Calculated results with some random noise added

* α-Al2O3, substitutional Hf on the Al site and C at a site normally held by O on neighbouring sites: approximate HSE06 (remark: C_O–Hf_Al(+7) may not be converged; the host may rearrange around C_O–Hf_Al(+7); C_O(+6) may not be converged) binding energy (attraction positive) for C_O(+6) + Hf_Al(+1) → C_O–Hf_Al(+7) -1.68 eV
* diamond cubic Si [Fd-3m], H interstitial and a single O interstitial side by side: approximate HSE06 binding energy (positive if they attract) (H_i(-1) + O_i(0) → H_i–O_i(-1)) 0.09 eV
* 4H-SiC, Si on C's site next to a vacancy of C: approximate HSE06 (remark: Si_C–v_C can rearrange into a lower defect) binding energy associated with Si_C(0) + v_C(+2) → Si_C–v_C(+2) 0.6 eV
* HfO2 [Pca21], Ti on Hf's site next to interstitial O: approximate HSE06 binding energy (positive if they attract) (Ti_Hf(0) + O_i(-2) → Ti_Hf–O_i(-2)) 0.28 eV
* wurtzite GaN [P63mc], substitutional Fe on the Ga site adjacent to In occupying one Ga site: approximate HSE06 fixed-charge binding energy for Fe_Ga(0) + In_Ga(0) + h⁺ → Fe_Ga–In_Ga(+1) -0.22 eV
* α-quartz SiO2, vacancy on the Si site beside Zr replacing a Si atom: approximate HSE06 (remark: Zr_Si–v_Si(-2) can rearrange into a lower defect; Zr_Si–v_Si(-2) may not be converged; Zr_Si–v_Si can rearrange into a lower defect; the host may rearrange around v_Si(-2)) binding energy (positive if they attract) (Zr_Si(0) + v_Si(-2) → Zr_Si–v_Si(-2)) 2.44 eV
* wurtzite AlN, O on N's site next to Zn on Al's site: approximate HSE06 binding energy (positive if they attract) (O_N(+1) + Zn_Al(-1) → O_N–Zn_Al(0)) 0.93 eV
* β-Ga2O3, Sn_Ga-Ti_Ga complex: approximate HSE06 binding energy at E_F = the host's own trapped hole's level -0.45 eV
* baddeleyite (ZrO2), complex of substitutional La on the Zr sublattice and N on the O site: approximate HSE06 +3/+1 level relative to the VBM 1.72 eV
* molybdenite (MoS2) [P63/mmc], Re on Mo's site: approximate HSE06 (remark: the donor level of Re_Mo is probably too deep) +1/0 thermodynamic level (from VBM) 1.01 eV
* InGaZnO4 [P2/m], V_Ga vacancy, an ordered alloy: approximate HSE06 (remark: the host may rearrange around v_Ga(0); v_Ga can rearrange into a lower defect) location of ε(0/-3) above the valence band edge 1.64 eV
* ZB GaAs, one B atom in place of a host Ga atom paired with Be substituting for Ga at nearest-neighbour distance: approximate HSE06 fixed-charge binding energy (q = -1) -0.06 eV
* bixbyite In2O3, substitutional Mg on the In site with Ti occupying one In site as its nearest neighbour: approximate HSE06 binding energy (positive if they attract) (between neutral defects) 1.92 eV